Machine-learning estimates, not calculations

## monoclinic HfO2, interstitial vanadium atom next to an interstitial F atom
surrogate DFT-HSE06 results
remark: shallow levels aren't counted
ε(+2/+3) − Ev: 0.39 eV

## 3C-SiC, O atom occupying a C lattice site next to a Bi atom occupying a C lattice site
estimated DFT-HSE06 results
remark: shallow levels aren't counted
ε(+1/+2) − Ev: 1.22 eV

## α-Al2O3, Zr atom occupying an Al lattice site next to a Lu atom occupying an Al lattice site
ML-DFT-HSE06 results
remark: shallow levels aren't counted
ε(0/+1) − Ev: 5.89 eV

## monoclinic ZrO2 (No. 14), W atom occupying a Zr lattice site next to an Ag atom occupying a Zr lattice site
estimated DFT-HSE06 results
remark: shallow levels aren't counted
ε(−2/−1) − Ev: 3.6 eV

## α-quartz SiO2 (P3221), Br on O's site next to a vacancy of Si
ML-predicted DFT-HSE06 results
remark: shallow levels aren't counted
ε(−2/−1) − Ev: 5.89 eV